Surrogate-model predictions for possibly hypothetical materials:

* tetragonal MoBa3O5 [I4/mcm]: ML-r²SCAN (remark: without LO-TO splitting) maximum zone-center phonon frequency (no LO-TO splitting) 736 cm⁻¹
* orthorhombic InCa3P3 [Cmce]: ML-r²SCAN (remark: without LO-TO splitting) maximum zone-center phonon frequency (no LO-TO splitting) 334 cm⁻¹
* monoclinic Dy3PrS9 [P21]: ML-r²SCAN (remark: without LO-TO splitting) maximum zone-center phonon frequency (no LO-TO splitting) 464 cm⁻¹
* triclinic WCu4O5 [P-1]: ML-r²SCAN (remark: without LO-TO splitting) maximum zone-center phonon frequency (no LO-TO splitting) 849 cm⁻¹
* Ba2HfWO6 [P21/c]: ML-r2SCAN+U (remark: without LO-TO splitting) maximum zone-center phonon frequency (no LO-TO splitting) 804 cm⁻¹
* orthorhombic AuNaO2 [Cmcm]: ML-r²SCAN (remark: without LO-TO splitting) maximum zone-center phonon frequency (no LO-TO splitting) 623 cm⁻¹
* trigonal Zn8LaCa3 [P3m1]: ML-r²SCAN (remark: without LO-TO splitting) maximum zone-center phonon frequency (no LO-TO splitting) 216 cm⁻¹
* Ba2YLuF10 [Pnma]: ML-r²SCAN (remark: without LO-TO splitting) maximum zone-center phonon frequency (no LO-TO splitting) 475 cm⁻¹